Output of a DFT surrogate (not simulated directly)

At the ML-r2SCAN level, indium fluoride (InF$_{3}$) (R$\bar{3}$c, no. 167) shows a highest polar longitudinal frequency of 597 cm-1.